Read every value below as a machine-learned estimate of what the stated method would give, not as a calculation or measurement. Some random noise has been added.

ML-r2SCAN+rVV10 puts the relaxed separation work (lower of the values for leaving the impurity on the film or on the substrate) for Rh(001) on bixbyite-type Sc2O3(110) with 2.9e14 atoms/cm² of Cl between them (remark: this method failed a lab check: a work of adhesion's change between two substrates) at 0.8 J/m2.
The predicted relaxed work of separation (cost per unit area of detaching the film, with the impurity on the more favourable face) for the Bi(0001)/Al-ended Nb2AlC(0001) (211 MAX structure) interface after the addition of 2.29 ML of Cl (remark: not checked against measurements), using ML-r2SCAN, is about 0.3 J/m2.
The relaxed separation work that ML-r2SCAN assigns to Re(0001) on molybdenum disilicide-type MoSi2(001) with 12.6 S atoms per square nanometre trapped beneath the film (remark: not checked against measurements) is about 0.6 J/m2.
Within ML-r2SCAN, the relaxed work of separation (cost per unit area of detaching the film, with the impurity on the more favourable face) for Pd(111) on tetragonal zirconia-type ZrO2(101) with 1.3e15 C atoms per square centimetre between them (remark: not checked against measurements) comes to 0.2 J/m².
Checked the ML-r2SCAN+rVV10 relaxed work of adhesion for Mo(110) deposited over O at a coverage of 0.67 ML on rock salt-type ZrC(110) (remark: this method has passed no lab check, and failed one on pairs that react) and got 3.1 J/m2.
[ML-r2SCAN+rVV10] The work of separation (relaxed separated slabs minus the joined interface, per unit area, with the impurity on its preferred side) for fluorite-type NiSi2(110) coated with Au(111), with F at 0.27 monolayer coverage at the boundary (remark: this method has passed no lab check, and failed one on pairs that react) is 0.91 J/m2.
According to ML-r2SCAN, the interfacial work of separation for the Ba(110)-on-N-ended Ti3AlN(001) (antiperovskite structure) interface carrying 12.6 F atoms per square nanometre (remark: not checked against measurements) equals 0.2 J/m².
Method: ML-r2SCAN; property: relaxed work of separation (cost per unit area of detaching the film, with the impurity on the more favourable face); structure: the Nb(110)/Ti-ended Ti2AlN(0001) (211 MAX structure) boundary decorated with 0.40 ML of S (remark: not checked against measurements); value: about 2.46 J/m².
As for the Ir(111)/ReB2(10-10) (rhenium diboride structure) junction incorporating O at 11.6 atoms per nm² (remark: not checked against measurements), the relaxed adhesion energy (work per area to split the interface, minimized over which surface keeps the impurity) with ML-r2SCAN comes out at 0.4 J/m².
ML-r2SCAN | Bi(0001) in contact with fluorite-type CoSi2(110) across an interface containing H impurities at 1.0e15 cm⁻² (remark: not checked against measurements) | work of separation (relaxed separated slabs minus the joined interface, per unit area, with the impurity on its preferred side) | 0.0 J/m2
Modelling the NiAl(110)/tungsten carbide-type MoC(10-10) interface after the addition of C at a dose of 1.4e15 cm^-2 (remark: this method has passed no lab check, and failed one on pairs that react) with ML-r2SCAN+rVV10, one finds that the film-substrate work of separation (including relaxation, with the impurity remaining on the surface where it is more stable) is about 2.3 J/m².
In the case of B-type pentoxide-type Ta2O5(100) covered first with Si at a coverage of 0.58 ML and then with Sn(100) (remark: not checked against measurements), the interfacial work of separation from ML-r2SCAN is about 0.5 J/m2.
The ML-r2SCAN prediction for the film-substrate work of separation (including relaxation, with the impurity remaining on the surface where it is more stable) of an overlayer of Cu(111) on Sr-ended orthorhombic perovskite-type SrZrO3(101) with an amount of Si equivalent to 0.50 ML at the buried interface (remark: not checked against measurements) is about 1.1 J/m².
We report the ML-r2SCAN work of adhesion (energy per area to part the interface into relaxed surfaces, leaving the impurity where the energy is lower) for the interface between Be(0001) and MoB2(10-14) (rhombohedral MoB2 structure) containing O at 5.7 atoms per nm² (remark: not checked against measurements) as 1.4 J/m².
